| Formula | Space group | System | Functional | Remark | VBM depth below vacuum [eV] |
|---|---|---|---|---|---|
| ErNbO4 | C2/c | (110) surface | ML-r2SCAN+U+rVV10 | 4f levels left out | 6.2 |
| Co1 O4 Y1 Zn1 | No. 63 | (110) facet | ML-r2SCAN meta-GGA | - | 4.5 |
| O4 Si1 Sm2 Te1 | No. 57 | (111) facet | ML-r2SCAN meta-GGA | 4f levels left out | 4.9 |
| FrMgSb | Pnma | (001) surface | ML-r2SCAN meta-GGA | - | 1.9 |
| TlLaS4 | P4/nbm | (110) surface | ML-r2SCAN+rVV10 | - | 4.9 |
| Ba2CdGe2O7 | P-421m | (001) surface | ML-r2SCAN meta-GGA | - | 3.3 |
| CsSrNpSiAg2Se6 | P-1 | (113) surface | ML-r2SCAN+rVV10 | - | 4.3 |
| Ga3 Mg1 Te4 | No. 164 | (01-12) facet | ML-r2SCAN meta-GGA | - | 5.1 |
| Ag9 Al14 P7 S15 | No. 6 | (100) facet | ML-r2SCAN+rVV10 | - | 5.6 |
| Fe2 Mg1 O3 | No. 71 | (103) facet | ML-r2SCAN meta-GGA | - | 2.9 |
| ScCrO3 | Pnma | (121) surface | ML-r2SCAN+U | - | 5.6 |
| Cd1 Mg2 Te5 Zn2 | No. 5 | (010) facet | ML-r2SCAN meta-GGA | - | 5.8 |
| Au2 Lu1 O4 Sc1 | No. 166 | (10-14) facet | ML-r2SCAN+rVV10 | - | 4.9 |
| Cr1 Li1 O4 Ti1 | No. 14 | (010) facet | ML-r2SCAN meta-GGA | - | 5.2 |
| Cl2 Pb3 S2 | No. 12 | (201) facet | ML-r2SCAN meta-GGA | - | 5.7 |
| Ca4B6O13 | I-43m | (110) surface | ML-r2SCAN meta-GGA | - | 5.7 |
| Ba2 Nb2 O7 | No. 227 | (110) facet | ML-r2SCAN meta-GGA | - | 4.5 |
| C2H6BaN4O5 | No. 14 | (20-1) facet | ML-r2SCAN+rVV10 | - | 6.2 |
| Cs1 Mn1 Nd1 Te3 | No. 63 | (021) facet | ML-r2SCAN+rVV10 | 4f levels left out | 4.3 |
| Mg5 P4 Sr1 | No. 164 | (10-10) facet | ML-r2SCAN+rVV10 | - | 4.1 |
| Li1 Mo1 Nb1 O6 | No. 60 | (010) facet | ML-r2SCAN meta-GGA | - | 8.2 |
| Ca3 Ge3 O12 Tm2 | No. 44 | (010) facet | ML-r2SCAN meta-GGA | 4f levels left out | 6.2 |
| Mg1 O4 S1 | No. 12 | (110) facet | ML-r2SCAN meta-GGA | - | 7.5 |
| NaLiH6C13N12 | No. 14 | (010) facet | ML-r2SCAN meta-GGA | - | 7.6 |
| Cr1 Li1 O4 Pd1 | No. 7 | (010) facet | ML-r2SCAN+U | - | 5.6 |
| Y2Lu6CuNi3O19 | P4/ncc | (100) surface | ML-r2SCAN+U+rVV10 | - | 5.5 |
| Li6 N4 Os1 | No. 137 | (104) facet | ML-r2SCAN meta-GGA | - | 2.7 |
| Li6TaTe4I3 | R3 | (01-12) surface | ML-r2SCAN meta-GGA | - | 5.8 |
| ZnSc2S4 | Pnma | (100) surface | ML-r2SCAN meta-GGA | - | 6.5 |
| Mo1 O6 Te1 | No. 6 | (10-3) facet | ML-r2SCAN+U | - | 8.3 |
| O2 Pd1 Sr1 | No. 12 | (10-1) facet | ML-r2SCAN meta-GGA | - | 3.9 |
| Cr1 F6 K1 Tl2 | No. 225 | (111) facet | ML-r2SCAN meta-GGA | - | 4.4 |